These calculated values have been blurred a little, so none is exact.

The binding energy (positive if they attract) (v_Ge(-1) + v_O(+2) → v_Ge–v_O(+1)) obtained with approximate PBE0 for a vacancy of Ge next to a vacancy of O in rutile GeO2 (P42/mnm) (remark: the host may rearrange around v_Ge–v_O(+1); v_Ge–v_O can rearrange into a lower defect; the host may rearrange around v_Ge(-1); v_Ge can rearrange into a lower defect) is about 3.20 eV.
The approximate r2SCAN+rVV10 with HSE06 band edges hole barrier from the lower sheet into the upper for monolayer HfNBr stacked on monolayer In2Se3-tet (remark: this method failed a lab check: barrier for holes) is about 1.83 eV.
For S for Ge in the film (site 6, with 3 Ti and 4 Ge as neighbours) at a contact of amorphous Ti0.50(Si,Ge)0.50 on Si0.5Ge0.5, sample 1, we find the approximate HSE06+SOC segregation energy from the bulk to be about -2.29 eV.
Evaluating the migration barrier (in all three dimensions) for interstitial W diffusion in Sc2O3 (No. 206, bixbyite, doubly positive, unpaired electrons: 2) with approximate hybrid DFT (HSE06) gives 2.75 eV.
Estimated shift of the band offsets (In0.5Al0.5As less InP) for substitutional B on the Al or In site at the In0.5Al0.5As/InP(001) heterointerface (areal density 1.43 × 10¹⁴ cm⁻²) (approximate hybrid DFT (HSE06)): -0.01 eV.
At the approximate r2SCAN+rVV10 with HSE06 band edges level, the hole barrier from the lower sheet into the upper for monolayer BiOCl stacked on monolayer Bi2Te2Se (remark: this method failed a lab check: barrier for holes) is about 3.34 eV.
Approximate r2SCAN+rVV10 | a cubic NbC(100)/tetragonal MoO2(001) junction | work of separation | 1.0 J/m²
This section concerns a pair made of a Cl-on-O substitution and a La-on-Zr substitution (ClO–LaZr) in monoclinic ZrO2 (No. 14), whose binding energy (positive if they attract) (between neutral defects) in approximate hybrid DFT (HSE06) is about 4.9 eV.
The predicted segregation energy (from the interior of GaAs) for Sc in place of Al or Ga at the interface of Al0.25Ga0.75As on GaAs(001) (1.56×10¹⁴ per cm²), using approximate DFT (r2SCAN), is about -0.14 eV.
Within approximate r2SCAN (VASP, on a learned potential's structure, coarse mesh), the segregation energy per defect for a Σ9(221) grain boundary in Cu with C at interstitial site 3 comes to about -0.40 eV.
